| crystal | symmetry | system | theory | surface energy [J/m²] |
|---|---|---|---|---|
| RhSF | P3m1 | (10-10)-oriented surface | ML-r2SCAN+rVV10 | 1.24 |
| ScAgAu2Al2 | P-3m1 | (10-10)-oriented surface | ML-LDA | 1.58 |